At the ML-DFT (r2SCAN) level, trigonal CdBPF10 in P3 (at 300 K) shows a lattice thermal conductivity κl in the absence of isotopic disorder of 0.77 W/(m·K).

At the ML-DFT (r2SCAN) level, orthorhombic Rh7Ga3In15Zr4Sr3 in Cmcm shows an estimated Eg of 0.00 eV.